In place of calculations or measurements, all entries below give a machine-learned model's estimate of what the named method would yield. Some random noise has been added.

The table lists the ML-predicted r2SCAN impurity-modified work of separation for the Ag(001)/V-ended cubic perovskite-type SrVO3(001) junction incorporating a sheet density of 1.2e15 B atoms per cm² (remark: not checked against measurements) as 1.6 J/m2.
For the N-on-Ge substitution next to one Nb atom in place of a host Ge atom in SiGe (F-43m) (remark: all defects neutral), ML-predicted HSE06 gives the defect-defect binding energy as 1.25 eV.
If you need the interfacial work of separation (both surfaces relaxed, impurity retained by the one that binds it more strongly) for Cd(0001)/CaO(110) (rock salt structure) with F at 3.5 atoms per nm² between film and substrate (remark: this method failed a lab check: a work of adhesion's change between two substrates), ML-predicted r2SCAN+rVV10 gives 2.1 J/m2.
ML-predicted r2SCAN+rVV10 predicts the work of separation after relaxation for Sn(100) on rock salt-type BaO(001) with 4.4 atoms/nm² of F trapped beneath the film (remark: this method failed a lab check: a work of adhesion's change between two substrates) to be 1.34 J/m².
ML-predicted HSE06 puts the pair stabilization energy (energy saved by combining two neutral defects into a neutral complex) for one Ti atom in place of a host Zn atom directly beside Pt at an interstitial site in wurtzite ZnO at 1.33 eV.
The ML-predicted r2SCAN data give the relaxed separation work for the Cu(001)/V2C(111) (ζ-Fe2N structure) junction incorporating 3.4e14 Cl atoms per square centimetre (remark: not checked against measurements) as 1.0 J/m².
Question: For the Na(110)-on-B-ended ZrB2(0001) (aluminium diboride structure) interface carrying Al impurities at 6.4e14 cm⁻² (remark: this method has passed no lab check, and failed one on pairs that react), what is the work of separation (relaxed, with the impurity staying on whichever surface gives the lower energy) in ML-predicted r2SCAN+rVV10? Answer: 2.1 J/m².
The work of adhesion (energy per area to part the interface into relaxed surfaces, leaving the impurity where the energy is lower) that ML-predicted r2SCAN assigns to CoSi2(111) (fluorite structure) covered first with 5.1 atoms of H per square nanometre and then with NiAl(110) (remark: not checked against measurements) is 1.73 J/m2.
Our ML-predicted HSE06 estimate of the complex binding energy (sum of the two neutral formation energies minus that of the neutral pair) for one W atom in an interstitial position in the first coordination shell of Nb at an interstitial site in litharge-type SnO is about -0.2 eV.
Based on ML-predicted HSE06, the pair stabilization energy (energy saved by combining two neutral defects into a neutral complex) for the Co_i defect next to the F_O substitutional defect in α-Al2O3 is estimated at about -0.2 eV.
In this work, the neutral binding energy (referenced to the two isolated neutral defects, positive if pairing is favoured) for the centre in ZnTe (F-43m) resulting from the capture of an interstitial vanadium atom by a single Te vacancy at the ML-predicted HSE06 level is 1.6 eV.
For one C atom in an interstitial position adjacent to the Cu interstitial in GaN, the complex binding energy (sum of the two neutral formation energies minus that of the neutral pair) expected from ML-predicted HSE06 is about 1.9 eV.
This section concerns the vacancy-centred As4V cluster in germanium after capturing Nb at an interstitial site, whose capture energy (drop in energy on adding one neutral interstitial to the neutral cluster) in ML-predicted HSE06 is 1.4 eV.
Within ML-predicted HSE06, the pairing energy (isolated neutral defects minus neutral pair, positive if bound) for SiGe, ordered as zinc blende (the real alloy is random) containing Au substituting for Si and Fe at an interstitial site as nearest neighbours comes to 0.7 eV.
